Output of a DFT surrogate for materials that may not exist.

ML-r²SCAN+rVV10 shifted to the HSE06 gap predicts that C17H21BO in P-1, #2 has an energy at which direct absorption first reaches 1 per micrometre of 4.45 eV.

ML-r²SCAN shifted to the HSE06 gap gives BaGe2P2 in P42mc, #105 a refractive index perpendicular to the c axis at 589 nm of 4.19.

ML-r²SCAN+SOC predicts that O6Sn5 in P21/c, #14 has a conduction band spin splitting parameter α_c of 0.0000 eV Å.

ML-r2SCAN meta-GGA gives MgNb2O9Sr3 in P-3m1, #164 a vib. free energy (1000 K) of -254 meV atom⁻¹.

ML-r2SCAN meta-GGA predicts that Y2Zn3PdGe4 in P-4m2 has a modulus of hydrostatic compression of 93 GPa.

ML-r2SCAN meta-GGA predicts that BeNiPt6Si4 in P21/m, #11 has an unscreened Drude plasma energy of 4.10 eV.

ML-r2SCAN meta-GGA gives ZrNbRh6 in P63/mmc a Young's modulus E of 325 GPa.

ML-r²SCAN+rVV10 gives Au3SnP2 in Cmcm a CIE L* of 77.3.

ML-r2SCAN meta-GGA predicts that Ba2BiIrO6 in Fm-3m, #225 has a stiffness matrix element C12 of 85 GPa.

ML-r2SCAN meta-GGA predicts that Ca2Ag7In in P-4m2 has an imaginary part of the interband dielectric function at 1 eV of 32.4.

ML-r2SCAN meta-GGA predicts that FH2La in P63/mmc, #194 has an electron density-of-states effective mass of 3.1 m0.

ML-r2SCAN meta-GGA gives In4O9Sc2 in P-3c1, #165 a highest polar longitudinal optical phonon frequency of 670 cm-1.

ML-r2SCAN meta-GGA gives In3Pt2 in P-3m1, #164 a predicted fundamental gap including spin–orbit effects of 0.00 eV.

ML-r²SCAN+rVV10 gives CoGeS in P21/c, #14 a maximum plasma energy ħω_p of 0.87 eV.

ML-HSE06 hybrid DFT gives As4MgNiSi2 in I-4, #82 a ρ_calc of 4.33 g/cm³.

ML-r2SCAN meta-GGA predicts that Bi4Pd3Zr3 in I-43d, #220 has a ratio of bulk modulus to shear modulus of 2.69.

ML-r²SCAN+rVV10 with HSE06 band edges gives an As_Se center in SeTe2 in P63mc, #186 (under the most favorable growth conditions for the defect) (remark: further charges may be stable) a formation energy E_f of the defect with charge 0 for a Fermi level at the top of the valence band of 1.08 eV.

ML-r2SCAN meta-GGA predicts that Sc2HfS5 in Pnma (at 300 K) has a κ_ph of 2.75 W/mK.

ML-rev-vdW-DF2 gives As2Ba2Tl in R-3m, #166 a total magnetic moment per atom of 0.000 μB per atom.

ML-r2SCAN meta-GGA predicts that CoIn2PtSb2 in I-42d, #122 has a vib. free energy (600 K) of -195 meV atom⁻¹.

ML-r2SCAN meta-GGA predicts that Ac8Bi7IO32 in P1, #1 has a ρ_calc of 8.43 g/cm³.

ML-r2SCAN meta-GGA predicts that C2GeV4Zn in P-6m2, #187 has an imaginary part of the interband dielectric function at 0.75 eV of 53.

ML-r²SCAN+rVV10 predicts that K2MgSnTe4 in I-42m, #121 has an atomisation energy per atom including spin-orbit effects of 2.91 eV atom⁻¹.

ML-r²SCAN+U shifted to the HSE06 gap predicts that HgMnN3 in P-1, #2 has a direct contribution to the absorption coefficient at 589 nm of 19.1 per μm.